{"formula": "CsMg₄B₃N₆", "sg": "No. 2", "case": "point defect Mg_B", "xc": "ML-HSE06", "remark": "further charges may be stable", "charge-state transition level (1+/0) referenced to the VBM [eV]": 1.27}
{"formula": "PbI₂ monolayer/VS₂ interface", "xc": "ML-r²SCAN+rVV10", "unrelaxed work of adhesion [J/m²]": 0.21}
{"formula": "(100) Ca₃In₆Ga₁₂CoNi₂ surface", "sg": "No. 51", "xc": "ML-r2SCAN", "surface formation energy [J/m²]": 0.84}
{"formula": "Y₃Au₃Bi₄", "sg": "No. 220", "case": "point defect O_Bi", "xc": "ML-r²SCAN+rVV10 with HSE06 band edges", "remark": "further charges may be stable", "charge-state transition level (1+/0) referenced to the VBM [eV]": 0.30}